Neural-network predictions for known or invented materials (not simulated directly):

We ran ML-r2SCAN+rVV10 on Al3Sc(111) on Ti-ended PbTiO3(100) (tetragonal perovskite structure) (remark: this method failed a lab check) and found that its work of separation is 1.48 J/m2.
We ran ML-r2SCAN+rVV10 on KBr(001) (rock salt structure) with a Li(110) overlayer (remark: this method failed a lab check) and found that its work of separation is 0.23 J/m2.
We ran ML-r2SCAN+rVV10 on Tl(0001) on WO3(−101) (monoclinic tungsten trioxide structure) (remark: this method failed a lab check) and found that its work of separation is 0.63 J/m2.
We ran ML-r2SCAN+rVV10 on Pt(111) on Li2SiO3(100) (lithium metasilicate structure) (remark: this method failed a lab check) and found that its work of separation is 0.61 J/m2.
When Si3N4(10−10) (α-silicon nitride structure) with a Tl(0001) overlayer is calculated with ML-r2SCAN+rVV10 (remark: this method failed a lab check), the work of separation is 1.16 J/m2.
When ScN(001) (rock salt structure) with a Cr(110) overlayer is calculated with ML-r2SCAN+rVV10 (remark: this method failed a lab check), the work of separation is 1.93 J/m2.
When LaAlO3(10−14) (rhombohedral perovskite structure) with a Li(110) overlayer is calculated with ML-r2SCAN+rVV10 (remark: this method failed a lab check), the work of separation is 1.24 J/m2.
When Mo5Si3(101) (W5Si3 structure) with an Ir(111) overlayer is calculated with ML-r2SCAN+rVV10 (remark: this method failed a lab check), the work of separation is 4.92 J/m2.